Estimated by a model fitted to DFT

Crystal, Space group, System, Method, "Pairing energy (neutral pair from neutral constituents, energy released on pairing) [eV]"
diamond cubic Si, Fd-3m, S on Si's site next to interstitial Co, surrogate HSE06 hybrid DFT, 0.98